ML estimates (not first-principles results).

| Crystal | Space group | Theory | ρλ figure of merit along the worst transport axis [×10⁻¹⁶ Ω m²] |
|---|---|---|---|
| Y3Au3RhAl2 | P-62m | ML-r2SCAN meta-GGA | 22.8 |